Output of a DFT surrogate.

Q: What does ML-r2SCAN meta-GGA give for Ca2H3RhPb [Pnma]?
A: The hole Frohlich coupling is 0.69.